| Crystal | Space group | System | Method | Remark | Transition level above valence band (0/-1) [eV] |
|---|---|---|---|---|---|
| rhodium diphosphide (RhP₂) | P2₁/c | Ge incorporated on the P sublattice (Ge_P) | ML-HSE | further charges may be stable | 0.00 |
| AlCuSSe | Cc | Cu-on-Al antisite (Cu_Al) | ML-r²SCAN+rVV10 with HSE06 band edges | further charges may be stable | 0.75 |
| iron trifluoride (FeF₃) | R3̄c | interstitial F (Fᵢ) | ML-DD-RSH-CAM | further charges may be stable | 4.55 |
| arsenic(III) sulfide (As₂S₃) | P2₁/c | C incorporated on the As sublattice (C_As) | ML-HSE | further charges may be stable | 1.05 |
| Ga₂BaGe₂O₈ | P2₁/c | N incorporated on the O sublattice (N_O) | ML-r²SCAN with HSE06 band edges | further charges may be stable | 3.14 |
| Ga₃S₄ | Cc | N incorporated on the S sublattice (N_S) | ML-r²SCAN+rVV10 with HSE06 band edges | further charges may be stable | 0.65 |
| yttrium arsenate (YAsO₄) | I4₁/amd | N incorporated on the O sublattice (N_O) | ML-HSE | further charges may be stable | 2.95 |
| PtYKFr₂F₈ | Fm3̄m | K vacancy (V_K) | ML-DD-RSH-CAM | further charges may be stable | 2.65 |
| hafnia (HfO₂) | Pnma | N incorporated on the O sublattice (N_O) | ML-r²SCAN with HSE06 band edges | further charges may be stable | 1.86 |
| aluminum oxide (Al₂O₃) | R3̄c | Mg incorporated on the Al sublattice (Mg_Al) | ML-r²SCAN | further charges may be stable | 1.26 |
| C4H20FO4P | I41/a | O on F's site | ML-r²SCAN+rVV10 with HSE06 band edges | further charges may be stable | 3.65 |
| ordered In₀.₅Ga₀.₅N | Pmc2₁ | O incorporated on the N sublattice (O_N) | ML-HSE | further charges may be stable | 2.06 |
| BaSr2WN4 | Pmn21 | Al on Ba's site | ML-HSE | further charges may be stable | 2.91 |
| Ag₂VO₆As | P1̄ | Si incorporated on the As sublattice (Si_As) | ML-r²SCAN with HSE06 band edges | further charges may be stable | 0.89 |
| InAcTeSe | I4̄m2 | Sb incorporated on the Te sublattice (Sb_Te) | ML-r²SCAN with HSE06 band edges | further charges may be stable | 0.00 |
| Y2(CN2)3 | C2/m | Ca on Y's site | ML-r²SCAN with HSE06 band edges | further charges may be stable | 0.80 |